Estimates, from a fitted model

# ML-estimated isotropic shear modulus [GPa]; ML-estimated melting point [kelvins]
Mn3Ga3SbS9 = 21.9, 1200
hexagonal Ti3Si0.36Ge0.64C2 (#194) = 133, 2500
CoMgCdPd = 44.4, 1200
Ti2GaTb = 42.1, 1600
ZrMn4Ge2 = 77, 1600
Li2Al2GaBr3Cl8 = 5.9, 440
Fe2CO4 = 40.0, 1400
HfScNbO6 = 88, 2300
ScZn2Ge2 = 45.3, 1200
monoclinic YZrF7 (#4) = 33.9, 1300
Y5TaN6 = 134, 2700
CIr4 = 199, 2300
Ba0.92Ni4Sb3.12Sn8.88 = 40.4, 1100
hexagonal ZrCoW (#194) = 67, 1900
monoclinic Ni5H10Pb4O18 (#14) = 44.6, 1000
SrSbPt = 28.9, 1600
Y1.2Tb0.8MgGe2 = 56, 1900
Sm2OS1.96P0.04 = 42.5, 1900
monoclinic Co(GaF4)2 (#15) = 37.3, 1100
PrSrPO = 43.1, 2100
Ba0.42Ni4Sb8.78Sn3.22 = 42.8, 1000
tetragonal NdMnB4 (#139) = 152, 2300
Ti3Si2Sn = 82, 1800
Sn0.15Zr0.85N0.935 = 120, 2500